{"compound": "CuDyOSe(001) surface", "space_group": "P4/nmm", "method": "ML-r2SCAN+rVV10", "γ_surf [J/m²]": 0.99}
{"compound": "MnYGe₂(021) surface", "space_group": "Pbam", "method": "ML-DFT-r2SCAN", "γ_surf [J/m²]": 1.21}
{"compound": "Ni₃Fe₅Ga₁₂BeMn₃Sc₁₄", "space_group": "P3", "method": "ML-DFT-r2SCAN", "K0 [GPa]": 94}
{"compound": "Nd₁₅Si₆SbC₃N₂", "space_group": "P3̄m1", "method": "ML-DFT-r2SCAN", "formation energy per atom [eV/atom]": -0.76}
{"compound": "Be9Cd3GaSe12S", "space_group": "Pmn21", "method": "ML-evGW0", "predicted bandgap [eV]": 1.72}
{"compound": "rhodium in hexagonal close-packed cobalt at 650 K", "method": "ML-DFT-r2SCAN", "ΔG_seg (bulk → GB) [eV]": -0.18}
{"compound": "crystalline V3Y on amorphous HfO2 with 7 O/nm² between them", "method": "ML-DFT-r2SCAN", "remark": "a learned potential made the glass", "rigid work of separation [J/m²]": 3.12}
{"compound": "aluminogermanate sodalite Al₃Li₄Ge₃O₁₂I", "method": "ML-DFT-HSE06", "predicted bandgap [eV]": 5.10}
{"compound": "HoK₃Si₃O₉", "space_group": "Pmn2₁", "system": "point defect N_O, in the growth that favours it most", "method": "ML-r2SCAN with HSE06 band edges", "remark": "further charges may be stable", "formation energy for EF in the middle of the band gap [eV]": 1.53}
{"compound": "CH₃CsN₂Se", "space_group": "P2₁2₁2₁", "method": "ML-r2SCAN+rVV10", "predicted bandgap [eV]": 3.62}
{"compound": "Ta4CN", "space_group": "P-3m1", "method": "ML-DFT-r2SCAN", "K0 [GPa]": 283}
{"compound": "Ti₃Sb(110) surface", "space_group": "I4/mcm", "method": "ML-r2SCAN+rVV10", "work function [eV]": 3.87}